Machine-learned estimates follow: all values approximate what the named method would give, and none is a calculation or measurement. Some random noise has been added.

Question: For Sn on the Si sublattice at the interface of Ga on Si (111) (remark: an idealized interface), what is the interfacial dopant segregation energy in estimated r2SCAN meta-GGA? Answer: -0.07 eV.
[estimated r2SCAN meta-GGA] The interfacial segregation energy for the NbN/Ge (001) heterointerface hosting the N-on-Ge substitution (remark: an idealized interface) is -1.5 eV.
In estimated r2SCAN meta-GGA, the dopant segregation energy (best interface site relative to the semiconductor interior, negative if the interface is preferred) associated with F at an interstitial site at the interface of Si (001) with an overlayer of a-Si0.9Ge0.1O2 (remark: an idealized interface; a learned potential made the glass) is -3.3 eV.
If estimated r2SCAN meta-GGA is used for an extra Nb atom between lattice sites at the interface between Sn and Si (001) (remark: an idealized interface), the resulting interfacial segregation energy (energy at the preferred interface site, taking the semiconductor interior as zero) is -1.40 eV.
Within the estimated r2SCAN meta-GGA approximation, the interfacial dopant segregation energy for interstitial Fe at the NiSi2/Si (110) interface (remark: an idealized interface) takes the value -1.6 eV.
Based on estimated r2SCAN meta-GGA, the segregation energy (minimum dopant energy over interface sites minus its energy within the semiconductor) for the Re2P (relaxed from COD 9009204)/Si (001) interface with an extra S atom between lattice sites (remark: an idealized interface) is estimated at -2.2 eV.
The entry for interstitial N at the interface between a-Al0.6Nd0.4O1.5 and Si (001) (remark: an idealized interface; a learned potential made the glass) records the estimated r2SCAN meta-GGA segregation energy (minimum dopant energy over interface sites minus its energy within the semiconductor) as -1.82 eV.
The estimated r2SCAN meta-GGA value of the dopant segregation energy for an extra Au atom between lattice sites at the interface that SiGe (001) forms with La (remark: an idealized interface) is -3.79 eV.
Next is the Er3Si5/Ge (110) interface with a single Ti interstitial (remark: an idealized interface), where estimated r2SCAN meta-GGA puts the best-site segregation energy (interface minus semiconductor interior) at -2.9 eV.
For Rh2Si on SiGe (001) with a substitutional As atom at the interface (remark: an idealized interface), estimated r2SCAN meta-GGA gives the interfacial segregation energy as -1.1 eV.
The entry for the Sn_Ge substitutional defect at the Ge (001) face beneath a layer of Bi (remark: an idealized interface) records the estimated r2SCAN meta-GGA interfacial segregation energy (energy at the preferred interface site, taking the semiconductor interior as zero) as 0.2 eV.
[estimated r2SCAN meta-GGA] The segregation energy (energy change on moving the dopant from inside the semiconductor to its most stable interface site) for the TiB2 (AlB2 type)/Si (111) interface with the B_Si substitutional defect (remark: an idealized interface) is -0.5 eV.
Density functional theory with estimated r2SCAN meta-GGA puts the segregation energy (negative when the best interface site is more stable than a site inside the semiconductor) for Ge occupying one Si site in the interfacial region of Nb (bcc)/Si (001) (remark: an idealized interface) at 0.0 eV.
At the estimated r2SCAN meta-GGA level, the dopant segregation energy (positive if the dopant prefers the semiconductor interior to every interface site) for one O atom in an interstitial position placed at the V4As3-on-Si (111) interface (remark: an idealized interface) is -0.3 eV.
If you need the energy of segregation (dopant at the optimal interface site minus dopant in the semiconductor) for an interface between MoIr (relaxed from COD 1523679) and SiGe (001) containing the B_Si substitutional defect (remark: an idealized interface), estimated r2SCAN meta-GGA gives -0.8 eV.
If estimated r2SCAN meta-GGA is used for Mg substituting for Si at the boundary between Si (111) and a film of Cu (fcc) (remark: an idealized interface), the resulting dopant segregation energy (best interface site relative to the semiconductor interior, negative if the interface is preferred) is -3.0 eV.
Evaluating the solute segregation energy (energy with the dopant at its preferred interface site less that with it in the semiconductor) for the Co_i defect in the interfacial region of Ti3Ga (relaxed from COD 1523233)/Si (111) (remark: an idealized interface) with estimated r2SCAN meta-GGA gives about -2.9 eV.
